# Neural-network predictions for possibly hypothetical materials (not calculations)

We ran ML-HSE06 on MgAgVO4 (I-4m2, No. 119) and found that its electronic permittivity is 3.56.